Output of a DFT surrogate.

Formula; Space group; Theory; Atomization energy per atom [eV per atom]
MnZrS3; P21/m; ML-r²SCAN+rVV10; 5.28
La28Co7NiSn8; P-1; ML-r²SCAN; 4.39